crystal & theory & rigid work of separation [J/m²] \\
\hline
VSe$_2$ contact to 1L GaS & ML-r2SCAN+rVV10 & 0.26 \\
monolayer MoSSe (Se side down) on Td-WTe2 & ML-r2SCAN+rVV10 & 0.26 \\
monolayer PtSe2 on TiN(100) & ML-r2SCAN+rVV10 & 1.02 \\
Au(111) contact to 1L WSi$_2$N$_4$ & ML-r2SCAN+rVV10 & 0.49 \\
monolayer α-In2Se3 (tetrahedral In down) on Bi(01-12) & ML-r2SCAN+rVV10 & 0.28 \\
Cu$_3$Au(111) contact to 1L ZrSe$_2$ & ML-r2SCAN+rVV10 & 0.89 \\
Pb(100) contact to 1L GaS & ML-r2SCAN+rVV10 & 0.25 \\
monolayer HfS2 on Cu(111) & ML-r2SCAN+rVV10 & 0.96 \\
monolayer Bi2Se3 on RuAl(110) & ML-r2SCAN+rVV10 & 3.25 \\
Fe(110) contact to 1L α-In$_2$Se$_3$ (tetrahedral In down) & ML-r2SCAN+rVV10 & 3.77 \\
CuZn(110) contact to 1L Bi$_2$Te$_3$ & ML-r2SCAN+rVV10 & 0.79 \\
Sn(100) contact to 1L arsenene & ML-r2SCAN+rVV10 & 0.40 \\
TiN(100) contact to 1L ZrSe$_2$ & ML-r2SCAN+rVV10 & 1.00 \\
Ir(111) contact to 1L PdS$_2$ & ML-r2SCAN+rVV10 & 1.95 \\
monolayer PtS2 on NiTe2 & ML-r2SCAN+rVV10 & 0.30 \\
RhTe$_2$ contact to 1L Bi$_2$Te$_3$ & ML-r2SCAN+rVV10 & 0.32 \\